Estimates for ideal, clean interfaces

Crystal & Method & Remark & Interfacial work of separation [J m-2] \\
\hline
cubic YB12(100) on a hexagonal GaN(11-20) substrate & ML-r²SCAN+rVV10 & this method failed a lab check: work of separation & 3.34 \\
Pm-3m ErMg(100) on Fm-3m Pd(100) & ML-r²SCAN+rVV10 & - & 4.58 \\
3R-CuCrO2(1-102) on a tetragonal Ba2ZnN2(001) substrate & ML-r²SCAN+rVV10 & - & 1.01 \\
orthorhombic ZrGe2(001) on a hexagonal AlN(11-20) substrate & ML-r²SCAN+rVV10 & this method failed a lab check: work of separation & 1.68 \\
cubic ScSe(100) on a cubic ZnTe(100) substrate & ML-r²SCAN+rVV10 & this method failed a lab check: work of separation & 0.52 \\
λ-NdBO3(011) on a β-Zr2N2S(0001) substrate & ML-r²SCAN+rVV10 & - & 1.03 \\
hexagonal SrPd5(10-10) on a NaCl-type GdSb(100) substrate & ML-r²SCAN+rVV10 & - & 2.98 \\
Y(0001) on LaGaO3(010) (orthorhombic perovskite structure) & ML-r²SCAN+rVV10 & this method failed a lab check: a work of adhesion's change between two substrates & 3.86 \\
P4/mmm NbIr(110) on P6/mmm HfB2(0001) & ML-r²SCAN+rVV10 & - & 5.75 \\
tetragonal Ni2B(101) on a tetragonal K2PdCl4(111) substrate & ML-r²SCAN+rVV10 & this method failed a lab check: work of separation & 1.2 \\
cubic YH2(111) on a face-centered cubic Ni(110) substrate & ML-r²SCAN+rVV10 & - & 2.8 \\
tetragonal AgLaOS(102) on a cubic GaAs(100) substrate & ML-r²SCAN+rVV10 & - & 1.14 \\
P213 PdGa(100) on Pm-3m LaPd3(100) & ML-r²SCAN+rVV10 & - & 2.87 \\
rhombohedral Ti5Al2C3(0001) on a cubic HfW2(100) substrate & ML-r²SCAN+rVV10 & - & 4.32 \\
Fd-3m Y2Ti2O7(100) on R-3m AgScO2(01-12) & ML-r²SCAN+rVV10 & - & 0.93 \\
hexagonal Nb3Se4(10-10) on a rhombohedral KLaTe2(10-14) substrate & ML-r²SCAN+rVV10 & this method failed a lab check: work of separation & 0.96 \\